Estimates for ideal, clean interfaces

P6/mmm TiB2(0001) on R-3m B6As(01-12) by ML-estimated r2SCAN+rVV10 (remark: this method failed a lab check: work of separation) -> interfacial work of separation 5.24 J/m²
ScB<sub>2</sub> (10-11) covered by Pt<sub>3</sub>Si (10-1) by ML-estimated r2SCAN+rVV10 -> interfacial work of separation 3.46 J/m²
TaB (111) covered by ThN (100) by ML-estimated r2SCAN+rVV10 -> interfacial work of separation 2.86 J/m²
TiTc (111) covered by WSi<sub>2</sub> (110) by ML-estimated r2SCAN+rVV10 -> interfacial work of separation 5.82 J/m²
Te<sub>2</sub>SO<sub>7</sub> (010) covered by NbSb<sub>2</sub> (10-1) by ML-estimated r2SCAN+rVV10 (remark: this method failed a lab check: work of separation) -> interfacial work of separation 0.19 J/m²
TaGe<sub>2</sub> (10-10) covered by monoclinic MoTe<sub>2</sub> (001) by ML-estimated r2SCAN+rVV10 -> interfacial work of separation 1.08 J/m²
PtSn<sub>2</sub> (110) covered by Hf<sub>3</sub>AlN (010) by ML-estimated r2SCAN+rVV10 -> interfacial work of separation 3.5 J/m²
NbIr (101) covered by TmAu (111) by ML-estimated r2SCAN+rVV10 -> interfacial work of separation 3.14 J/m²
P4/mmm MnAl(001) on Fd-3m MgCu2(110) by ML-estimated r2SCAN+rVV10 -> interfacial work of separation 3.05 J/m²
GdScO<sub>3</sub> (001) covered by BaSrTi<sub>2</sub>O<sub>6</sub> (100) [perovskite (110)] by ML-estimated r2SCAN+rVV10 -> interfacial work of separation 2.87 J/m²
PbF<sub>2</sub> (111) covered by NiCl<sub>2</sub> (0001) by ML-estimated r2SCAN+rVV10 -> interfacial work of separation 0.28 J/m²
Cu<sub>2</sub>ZnGeTe<sub>4</sub> (001) covered by KMgH<sub>3</sub> (100) by ML-estimated r2SCAN+rVV10 -> interfacial work of separation 0.63 J/m²